formula & symmetry & method & elastic shear modulus [GPa] \\
\hline
La₃FeZr₂N₆ & C2/m & ML-r²SCAN & 95 \\
Y6InP2S3 & C2/m & ML-r²SCAN & 52 \\
Zn27Te16Se7S4 & R3m & ML-r2SCAN+rVV10 & 27 \\
U₄Mo₂C₂N₅ & P-3m1 & ML-r²SCAN & 128 \\
Hf₄Zr₈Fe₃Pt₉ & P6₃mc & ML-r²SCAN & 59 \\
švenekite (CaH₄As₂O₈) & - & ML-r²SCAN & 24 \\
ScLi₃Te₃ & R-3 & ML-r2SCAN+rVV10 & 20 \\
Cu2ZnPoTeSe3 & P-1 & ML-r2SCAN+rVV10 & 18 \\
Ba₅Ga₃As₂C₂N & P2₁/m & ML-r2SCAN+rVV10 & 23 \\
CaGd₂Ni₂Sn₇ & Cmmm & ML-r²SCAN & 37 \\
Na6Eu2Al3Ga3Re6S23 & C2 & ML-r²SCAN & 23 \\
TiCoCuSn & Pmmn & ML-r²SCAN & 56 \\